Values estimated by a neural network for known or invented materials (not calculations):

ML-r2SCAN gives HfAuIn [P-62m] a mean sound speed of 2.09 km/s. ML-r2SCAN gives a (0001)-oriented Zr₃Zn₄ surface [R-3, #148] a tensile surface stress averaged over directions of 1.30 N/m. ML-r2SCAN gives LaScRuSe6 [P312] a states at Fermi level of 0.520 per eV per atom. ML-r2SCAN predicts that Sc₃Zr [Pm-3m, #221] has a plasmonic quality −ε1/ε2 at 633 nm of 0.22. ML-r2SCAN predicts that Ag₃Tl(SeO₄)₂ [P-1, #2] has an electron mass (along c) of 0.61 m_e. ML-r²SCAN+rVV10 predicts that ZnCrTe₄ [C2/m, #12] has a states at Fermi level with spin-orbit coupling of 0.353 per eV per atom. ML-r²SCAN+rVV10 shifted to the HSE06 gap gives Rb₂BaSnSe₄ [I-42m, #121] an efficiency of an ideal solar cell 0.5 μm thick by direct absorption of 4.1 %. ML-r2SCAN gives LaCeP₄Ru₆ [P-6m2, #187] an elastic constant (C11) of 315 GPa. ML-r2SCAN predicts that Ag2Zn2Sn [P4/mbm] has a Poisson ratio of 0.402. ML-r2SCAN predicts that a neutral vacancy on the Cu sublattice in YAg₇Cu₅ [Imm2, #44] has a change of the net moment by a vacancy of 0.001 μB. ML-r²SCAN+rVV10 shifted to the HSE06 gap predicts that BaY₂S₄ [Pnma, #62] has a refractive index at 589 nm (along c) of 2.44. ML-r2SCAN gives Ca₂YMn₅GaC₄ [P-43m, #215] a cohesive energy of 4.60 eV/atom. ML-r2SCAN gives Nb4PbPtEr2 [P-6m2] an elastic constant (C13) of 85 GPa. ML-r2SCAN predicts that KCsScTaO₅ [P4/nmm, #129] (temp. 300 K) has a lattice thermal diffusivity of 1.22 mm²/s. ML-r²SCAN + SOC gives BaPd₂S₃ [I-4, #82] a conduction spin splitting of 1.4 meV. ML-r²SCAN + SOC predicts that Ag₃Ga₂AlS₆ [I-4, #82] has a conduction spin splitting coefficient α of 0.0595 eV Å.